{"compound": "Ir(100) contact to 1L-SnO", "method": "ML-r2SCAN+rVV10 with HSE06 band edges", "remark": "this method failed a lab check", "E_c − E_F at the interface [eV]": 2.09}